Estimates, from a fitted model

Columns: ML-estimated highest phonon frequency ω_max [cm-1]; ML-estimated Debye temperature [K]; ML-estimated coefficient of thermal conductivity [W/(cm K)]; ML-estimated atomic volume Ω [Å³ per atom]; ML-estimated volume modulus [GPa]
V$_{4}$Zn$_{4}$K$_{2}$O$_{15}$ | 949 340 0.018 14.82 46.0
BiDy$_{2}$SBr$_{7}$ | 262 143 0.0052 31.1 22.7
Ba$_{0.88}$Sr$_{0.12}$MoO$_{4}$ | 897 300 0.031 16.31 57
PdK$_{3}$F$_{7}$ | 556 277 0.012 15.93 30.6
NbNaP$_{2}$Se$_{6}$ | 459 178 0.012 24.8 23.0
MnK$_{2}$F$_{9}$ | 663 220 0.011 14.51 18.7
Ni$_{2}$SrSb$_{2}$ | 209 233 0.22 20.9 62
La$_{2}$SiCl$_{2}$ | 312 229 0.017 29.7 32.1